| Formula | Method | Remark | V_t shift [V] |
|---|---|---|---|
| a-SiO₂/(Ag,P)O_x/a-HfO₂ (Ag:P = 75:25 in the interlayer) | ML-r²SCAN | a learned potential made the glass; this method failed a lab check; the HfO2 is largely crystalline | -0.903 |